A fitted model's guesses for possibly hypothetical materials:

a-Si0.7Nb0.3O2.15 on GaN; ML-r²SCAN with hybrid band edges (remark: a learned potential made the glass; this method failed a lab check); electron injection barrier 1.89 eV
amorphous Hf52Ta45Si3 oxide; ML-r²SCAN+rVV10 (remark: a learned potential made the glass); mass density 8.42 g cm⁻³
S in Ni at 700 K; ML-r2SCAN; Gibbs free energy of grain boundary segregation -1.22 eV
Sr2LiTa3Cu6Si6 [P2/m]; ML-r2SCAN; estimated energy band gap 0.00 eV